Machine-learning estimates for materials that may not exist (not simulated directly):

Calculations on MgCuGe (C2) with ML-r2SCAN yield a mean linear thermal expansion at 300 K of 16.9 ppm/K. Calculations on amorphous B0.7Al0.3O0.7N0.53 with ML-r2SCAN+rVV10 (remark: a learned potential made the glass) yield a Young's modulus of 104 GPa. With ML-r2SCAN+rVV10 with HSE06 band edges, we obtain for AlAs(110) grown on Bi2Te3(0001), coincidence cell 2 a valence offset (film less substrate) of -0.01 eV. Calculations on Zn16Sn15GeP32 (I-4) with ML-r2SCANh yield a formation energy of -0.28 eV per atom. Calculations on monoclinic HfZrO4(001) [ferroelectric hafnia (100)] grown on RbBr(100), coincidence cell 2 with ML-r2SCAN+rVV10 with HSE06 band edges yield a valence offset (film less substrate) of -0.86 eV. With ML-r2SCAN, we obtain for Mg3GeIr2Pd2 (P4/mmm) a plasma frequency of 4.74 eV. Calculations on Rh4Pd4Ge (I4/mmm) with ML-r2SCAN yield a shear modulus of 72 GPa. Calculations on Fe(NH3)2C2O4 (C2/c) with ML-r2SCAN+U+rVV10 and HSE06 yield an electronic permittivity of 2.42. Calculations on La2GeSi2 (C2/m) with ML-r2SCAN yield a formation energy of -0.77 eV per atom. With ML-r2SCAN+rVV10, we obtain for amorphous Bi2O3–TeO2 (60 mol% Bi2O3, 40 mol% TeO2) (remark: a learned potential made the glass) a formation energy of -1.26 eV/atom. With ML-r2SCAN+rVV10, we obtain for amorphous Ag16Ge44Te40 (at.%) (remark: a learned potential made the glass) a Young's modulus of 38.7 GPa. Calculations on V(110) on Ca-ended CaTiO3(010) (orthorhombic perovskite structure) with ML-r2SCAN+rVV10 with HSE06 band edges yield an electron barrier of 0.18 eV.